compound; symmetry; case; theory; remark; result
La0.5Bi0.5Al0.5Sc0.5O3/BiSc0.25In0.75O3 on KNbO3(001); -; -; an ML model of a dielectric-dependent hybrid+SOC; this method failed a lab check; valence band offset of La0.5Bi0.5Al0.5Sc0.5O3 with respect to BiSc0.25In0.75O3 -0.33 eV
AgNiP4O12; C2/c; -; ML-HSE06, on the structure from r2SCAN+rVV10; -; electronic contribution to the dielectric constant 2.96
TaCr2C2P; P1; (010) slab; ML-GGA-PBEsol; -; surface energy per unit area 2.11 J m⁻²
a-SiO2/a-HfO2 interface with BO_x interlayer (B dose 10.9×10¹⁴ cm⁻²); -; -; ML-r²SCAN; "a learned potential made the glass; this method failed a lab check; the HfO2 is largely crystalline"; threshold-voltage change (ΔVTH) -0.140 V
amorphous AlO2 on 4H-SiC; -; -; ML-r2SCAN with hybrid band edges; "a learned potential made the glass; this method failed a lab check"; conduction band offset of AlO2 with respect to 4H-SiC 1.16 eV
Ti2CrAu; P4/mmm; -; ML-r²SCAN; -; bulk elastic modulus 140 GPa
KBaGd2ONI4; C2/m; -; ML-r2SCAN+U; -; elastic shear modulus 12.4 GPa
Li2TlAsS4; I-42m; -; ML-G0W0 with spin-orbit coupling; -; predicted band gap 2.75 eV